Estimated by a model fitted to DFT

{"formula": "P21 Te2O5(001) on F-43m BeS(110)", "xc": "estimated r2SCAN+rVV10", "ideal work of separation [J m-2]": 1.18}
{"formula": "zirconium carbide (100) on a Pd3S(001) substrate", "xc": "estimated r2SCAN+rVV10", "ideal work of separation [J m-2]": 2.47}
{"formula": "Zr3O(0001) on an ilmenite-type calcium stannate (0001) substrate", "xc": "estimated r2SCAN+rVV10", "remark": "this method failed a lab check: work of separation", "ideal work of separation [J m-2]": 2.23}
{"formula": "cubic zirconia(111) on a Ba3In2O6(001) substrate", "xc": "estimated r2SCAN+rVV10", "ideal work of separation [J m-2]": 0.9}
{"formula": "hexagonal boron nitride (0001) on a lutetium tantalate (010) substrate", "xc": "estimated r2SCAN+rVV10", "ideal work of separation [J m-2]": 0.36}
{"formula": "R-3m Sb(01-15) on C2/m NbAs2(001)", "xc": "estimated r2SCAN+rVV10", "ideal work of separation [J m-2]": 1.6}
{"formula": "gallium(II) sulfide (0001) on a Bi2Te2Se(0001) substrate", "xc": "estimated r2SCAN+rVV10", "ideal work of separation [J m-2]": 0.2}
{"formula": "nickel(001)/TiAl-ended Ti3AlN(001) interface", "xc": "estimated r2SCAN+rVV10", "remark": "this method has passed no lab check, and failed one on pairs that react", "ideal work of separation [J m-2]": 4.4}